Learned estimates of DFT results (not simulated directly)

ML-DFT (r2SCAN) run on Hf2Nb2N3 (100) surface (#12) finished: work function = 4.78 eV
ML-RPBE run on Zr3NiGe3 (001) surface (#12) finished: adsorption energy of CH3 by RPBE = 0.47 eV
ML-DFT (r2SCAN) run on a-SiO2/a-HfO2 heterostructure with a ternary oxide interlayer of 50 cation% W and 50 cation% V (remark: a learned potential made the glass; this method failed a lab check; the HfO2 is largely crystalline) finished: threshold shift = -0.221 V
ML-DFT (r2SCAN) run on ScVO4 (#141), neutral vanadium vacancy, V-rich regime finished: defect formation energy = 12.94 eV
ML-r²SCAN+rVV10 run on Bi3S4 (100) surface (#227) finished: surface energy = 0.22 J/m2
ML-DFT (r2SCAN) run on Ca6Zn2Si12NiPt9 (#115) finished: bulk modulus = 127 GPa
ML-DFT (r2SCAN) run on CuMoO4 (#2) (remark: without LO-TO splitting) finished: top optical phonon = 916 cm-1
ML-r²SCAN+rVV10 run on Td-MoTe2 contact to ML platinum ditelluride finished: unrelaxed work of separation = 0.28 J/m²
ML-DFT (r2SCAN) run on Ho4Ga3Co8Ge4P (P4/nmm) finished: energy of formation = -0.60 eV/atom
ML-DFT (r2SCAN) run on RbHf6N8 (P2/m) finished: shear modulus = 61 GPa
ML-r²SCAN with HSE06 band edges run on H-terminated diamond (111) with a TaPd3 overlayer (remark: this method failed a lab check) finished: electron barrier = 4.65 eV
ML-r²SCAN with HSE06 band edges run on chalcopyrite BeGeP2, Ge on the Be site (remark: further charges may be stable) finished: transition level above valence band (+1/0) = 1.56 eV
ML-r²SCAN+D4 run on Te2MoO7 (Pmn21), (120) surface finished: surface energy = 0.42 J/m2
ML-DFT (r2SCAN) run on Cu4AgZn5 (#123) finished: energy of formation = -0.08 eV/atom
ML-DFT (r2SCAN) run on amorphous Co50Fe27Zr15Si8 (remark: a learned potential made the glass) finished: formation energy = -0.09 eV/atom
ML-r²SCAN+rVV10 with HSE06 band edges run on aluminum (110) contact to ML MoSSe (Se side down) (remark: this method failed a lab check) finished: electron barrier = 0.59 eV
ML-DFT (r2SCAN) run on TiZn2Ge2 (I4/mmm) finished: energy of formation = -0.07 eV/atom
ML-DFT (r2SCAN) run on NaSm3GeS7 (#173) finished: electronic permittivity by r2SCAN = 6.44
ML-r²SCAN+rVV10 with HSE06 band edges run on niobium nitride (100) [Fm-3m]/Ba2OTe (001) [P4/nmm] interface (remark: this method failed a lab check) finished: electron barrier = 0.24 eV
ML-r²SCAN+U and PBEsol+U run on Sr3Ti2WO9 (C2/m) finished: electronic permittivity = 8.4
ML-r²SCAN with HSE06 band edges run on Bi2ZnZrO6 (R3), Fe on Zn's site (remark: further charges may be stable) finished: transition level above valence band (+1/0) = 2.65 eV
ML-DFT (r2SCAN) run on diamond (111) with a zinc overlayer finished: interface energy = 3.29 J/m²
ML-DFT (r2SCAN) run on Rb3GdF6 (#14) finished: bulk modulus = 29.1 GPa
an ML model of a learned potential run on amorphous Ga32S57Te11 finished: density = 3.54 g/cm³